Properties predicted by machine learning for known or invented materials (not simulated directly):

We ran ML-DFT (r2SCAN) on Cs2Te2 (space group P63/mmc) and found that its Eg (r2SCAN, no SOC) is 1.06 eV. When Al4Ga20Mn3Zr (space group R3m, no. 160) is calculated with ML-DFT (r2SCAN), the resistivity scaling figure of merit ρλ for the best axis is 22.3 ×10⁻¹⁶ Ω m². We ran ML-r2SCAN+U on Ba7Cr(BO3)6 (space group P-1) and found that its energy offset of the next same-spin conduction band is 2.47 eV. We ran ML-DFT (r2SCAN) on PPtSi2Sr (space group I4mm, no. 107) and found that its resistivity–mean free path product along the worst axis is 41.8 ×10⁻¹⁶ Ω m². We ran ML-r2SCAN+U on ScTaVCu2O7 (space group Cc) and found that its VB1–VB2 splitting in the spin channel of the VBM is 0.010 eV. When Ba3CoO7Sb (space group I4mm, no. 107) is calculated with ML-r2SCAN+U, the electron eff. mass (ab plane) is 3.1 m0. When Al21Pt8 (space group I4_1/a, no. 88) is calculated with ML-DFT (r2SCAN), the spectral reflectance R(λ) at 450 nm is 55.6 %. When Ag28Al7AuSn36Tb (space group P-6m2, no. 187) is calculated with ML-DFT (r2SCAN), the density ρ is 7.75 g/cm3.